Predictions of a model fitted to DFT (not simulated directly):

1. CoPtGa<sub>2</sub>O<sub>6</sub> (Pnnm), (110) surface: ML-r2SCAN+U+rVV10 γ<sub>surf</sub> 1.6 J/m^2
2. Zr6ON5 (C2/m), (101) surface: ML-r2SCAN γ<sub>surf</sub> 1.6 J/m^2
3. LuAgIn (P-62m), (20-21) surface: ML-r2SCAN γ<sub>surf</sub> 1.1 J/m^2
4. SrPtBi3 (Pmn21), (010) surface: ML-r2SCAN+rVV10 γ<sub>surf</sub> 0.6 J/m^2
5. Nb<sub>2</sub>FeB<sub>3</sub> (P6<sub>3</sub>/mmc), (11-20) surface: ML-r2SCAN γ<sub>surf</sub> 3.1 J/m^2
6. Pt<sub>2</sub>NbAl (P4/mmm), (001) surface: ML-r2SCAN γ<sub>surf</sub> 2.2 J/m^2
7. AgCu<sub>2</sub>PO<sub>4</sub> (P-1), (100) surface: ML-r2SCAN+rVV10 γ<sub>surf</sub> 0.6 J/m^2
8. Sr<sub>3</sub>Ce<sub>2</sub>Mg<sub>3</sub>I<sub>2</sub>O<sub>8</sub> (P1), (1-11) surface: ML-r2SCAN γ<sub>surf</sub> 0.7 J/m^2
9. Zn<sub>4</sub>InGa<sub>7</sub>Te<sub>8</sub>Se<sub>8</sub> (C2), (120) surface: ML-r2SCAN+rVV10 γ<sub>surf</sub> 0.5 J/m^2
10. Ga<sub>2</sub>Ge<sub>2</sub>S<sub>7</sub> (Imm2), (010) surface: ML-r2SCAN+rVV10 γ<sub>surf</sub> 0.4 J/m^2
11. Na<sub>2</sub>Rh (P6<sub>3</sub>/mmc), (11-23) surface: ML-r2SCAN+rVV10 γ<sub>surf</sub> 0.4 J/m^2
12. Hf<sub>3</sub>Sb<sub>2</sub>N<sub>2</sub> (R-3m), (0001) surface: ML-r2SCAN+rVV10 γ<sub>surf</sub> 0.2 J/m^2
13. BaZn<sub>10</sub>C<sub>2</sub> (Fmmm), (131) surface: ML-r2SCAN γ<sub>surf</sub> 0.9 J/m^2
14. VPo<sub>4</sub>Ru<sub>3</sub>Se<sub>4</sub> (Pca2<sub>1</sub>), (210) surface: ML-r2SCAN+rVV10 γ<sub>surf</sub> 0.9 J/m^2
15. Ca<sub>9</sub>Cd<sub>2</sub>CoZr<sub>12</sub>O<sub>36</sub> (P1), (010) surface: ML-r2SCAN γ<sub>surf</sub> 1.2 J/m^2
16. CaZr<sub>4</sub>SnO<sub>10</sub> (P-4m2), (001) surface: ML-r2SCAN+rVV10 γ<sub>surf</sub> 0.7 J/m^2
17. ordered TiTe<sub>0.5</sub>S<sub>1.5</sub> (Pm), (101) surface: ML-r2SCAN+rVV10 γ<sub>surf</sub> 0.4 J/m^2
18. Cu<sub>7</sub>Al (Fm-3m), (331) surface: ML-r2SCAN γ<sub>surf</sub> 1.8 J/m^2
19. ZnBe<sub>4</sub>Te<sub>4</sub>S (P2<sub>1</sub>), (301) surface: ML-r2SCAN+rVV10 γ<sub>surf</sub> 0.5 J/m^2
20. SrPaO<sub>3</sub> (Pnma), (112) surface: ML-PBEsol γ<sub>surf</sub> 1.0 J/m^2
21. MgZn<sub>2</sub>As<sub>2</sub> (P-3m1), (01-13) surface: ML-r2SCAN+rVV10 γ<sub>surf</sub> 0.7 J/m^2
22. ZrTi<sub>3</sub>Al<sub>12</sub>SiC<sub>4</sub> (R3m), (11-20) surface: ML-r2SCAN γ<sub>surf</sub> 1.5 J/m^2
23. Al<sub>2</sub>V<sub>4</sub>GeMo<sub>3</sub>Ir (I-4m2), (114) surface: ML-r2SCAN γ<sub>surf</sub> 2.6 J/m^2
24. YZr2N3 (P4/nmm), (001) surface: ML-r2SCAN+rVV10 γ<sub>surf</sub> 1.3 J/m^2